Rough figures, taken from calculations and perturbed at random

With approximate HSE06, we obtain for the B$_{Al}$–H$_{i}$ complex in aluminum nitride (AlN) a (-/+) level relative to the valence band maximum of 3.92 eV. With approximate HSE06, we obtain for the Va$_{Al}$–H$_{i}$ complex in α-alumina (remark: the host may rearrange around v_Al–H_i(-4); v_Al–H_i(-4) may not be converged) a (4-/2-) level relative to the valence band maximum of 7.32 eV. Calculations on the N$_{B}$–H$_{i}$ complex in h-boron nitride (space group #194) with approximate HSE06 (remark: the host may rearrange around N_B–H_i(-1)) yield a (-/0) level relative to the valence band maximum of 3.86 eV. With approximate HSE06, we obtain for the Mg$_{Ti}$–H$_{i}$ complex in tetragonal strontium titanate (space group #140) (remark: sensitive to the host's soft mode; the perfect host can distort, which the reference lacks; the host may rearrange around Mg_Ti–H_i(+1)) a (-/+) level relative to the valence band maximum of 0.53 eV.